a holmium(101̄0)/potassium chloride (100) junction was studied in ML-r2SCAN+rVV10, where its interface dipole equals 2.27 eV.
Within ML-r2SCAN+rVV10, a praseodymium scandate (100)/silicon(110) junction, coincidence cell 2 is found to have an interface dipole of -2.10 eV.
a Ho₂O₂Se(011̄1)/germanium(100) junction was studied in ML-r2SCAN+rVV10, where its interface dipole equals -0.99 eV.
a tantalum diboride (101̄1)/ZnO₂H₂(010) junction was studied in ML-r2SCAN+rVV10, where its interface dipole equals 0.25 eV.
a LuRh₂(100)/dysprosium oxide (110) junction was studied in ML-r2SCAN+rVV10, where its interface dipole equals 1.92 eV.
Immm V3B4(001) on R-3m CuAlO2(01-12) was studied in ML-r2SCAN+rVV10, where its interface dipole equals 0.35 eV.
Within ML-r2SCAN+rVV10, an Al₅C₃N(0001)/AlGaN₂(100) [wurtzite (11-20)] junction, coincidence cell 3 is found to have an interface dipole of -0.95 eV.
an yttrium scandate (001)/rhombohedral alumina(0001) junction was studied in ML-r2SCAN+rVV10, where its interface dipole equals -0.13 eV.
a gadolinium vanadate (110)/copper aluminum diselenide (110) junction was studied in ML-r2SCAN+rVV10, where its interface dipole equals -0.69 eV.
a tetragonal barium titanate (100)/sodium magnesium fluoride (010) junction was studied in ML-r2SCAN+rVV10, where its interface dipole equals 0.71 eV.
Within ML-r2SCAN+rVV10, a lanthanum borate (011)/CuRhO₂(101̄1) junction, coincidence cell 2 is found to have an interface dipole of -1.72 eV.
Cmcm AgCuS(010) on I4/mmm Ba2SnO4(001) was studied in ML-r2SCAN+rVV10, where its interface dipole equals 0.98 eV.
Within ML-r2SCAN+rVV10, I-42m Cu2CdGeTe4(001) on F-43m AlAs(110) is found to have an interface dipole of 0.01 eV.
Within ML-r2SCAN+rVV10, a niobium diarsenide (001)/Ag₂BaGeS₄(001) junction, coincidence cell 2 is found to have an interface dipole of -0.63 eV.
Within ML-r2SCAN+rVV10, a silicon(111)/SrZn₂P₂(0001) junction is found to have an interface dipole of 0.49 eV.
a scandium diboride (101̄1)/hexaindium heptasulfide (101) junction was studied in ML-r2SCAN+rVV10, where its interface dipole equals -0.92 eV.